Properties predicted by machine learning.

With an ML model of an optimally tuned hybrid with spin-orbit coupling, we obtain for Sn3Ge2Pb6SeS12 (space group P1) a predicted band gap of 1.5 eV. With ML-r2SCAN meta-GGA, we obtain for TaTiGaC (space group No. 59) a phonon-limited resistivity at 300 K of 27 μΩ cm.